Estimates, from a fitted model

# ML-estimated lattice constant c [Å]; ML-estimated enthalpy of formation [eV/atom]; ML-estimated Debye temperature [K]; ML-estimated indentation hardness [gigapascals]; ML-estimated thermal conductivity [W/(m K)]
Na3PrBr6 (R-3) | 15.53 -1.98 161 0.56 0.68
CuPdF6 (R-3) | 13.74 -1.54 293 3.43 2.75
tetragonal SrSn₂Ge₄Ir₄ (#121) | 9.46 -0.50 277 7.5 2.52
Li14Se2Br8O (P-3) | 7.93 -1.69 278 0.89 1.11
hexagonal Pr₅Tl₃ (#193) | 6.84 -0.48 151 1.49 1.98
hexagonal HoAl₅ (#191) | 6.56 -0.30 410 3.22 32.6
rhombohedral Sr₃YRhO₆ (#167) | 11.51 -2.87 433 8.1 1.88
tetragonal HoSe₅B₇ (#139) | 14.41 -0.54 352 7.9 8.7
hexagonal BaYbGa₂Si₂N₅O₂ (#186) | 9.89 -1.73 502 14.1 5.5
KTe2 (I4/mmm) | 9.67 -0.62 140 0.82 0.94
hexagonal KCdTeO₃F (#188) | 9.11 -1.73 239 2.04 0.98
Tb0.75Sm1.25CdNi1.93 (P4/mbm) | 4.606 -0.39 230 3.48 16.3
tetragonal Zn(LaO₃)₂ (#136) | 10.87 -2.52 392 5.5 2.81
Ce6Al7Ga21 (P4/mbm) | 7.23 -0.50 306 4.17 16.0
tetragonal Au₈Cu₄Yb (#139) | 7.98 -0.19 192 3.45 62
tetragonal K₂PdH₄ (#136) | 8.28 -0.33 231 1.13 2.59
CaMn10Mo2 (I4/mmm) | 6.00 -0.02 381 6.4 4.63
tetragonal Er₀.₉Gd₀.₁VO₄ (#141) | 6.29 -3.19 417 6.7 7.0
TbZnAl (P63/mmc) | 6.41 -0.51 325 4.49 17.5
trigonal V₂CSe₂ (#164) | 11.45 -0.68 317 5.2 9.6
tetragonal La₂GeCd₂O₇ (#113) | 5.58 -2.56 355 6.1 1.95
tetragonal ErRbF₄ (#88) | 10.32 -3.96 262 1.59 2.17
tetragonal CuH₂Sr₂I₂FO₂ (#142) | 17.99 -1.99 198 2.17 0.84
hexagonal Co₀.₄Pt₀.₆ (#194) | 8.18 -0.10 308 2.32 50.0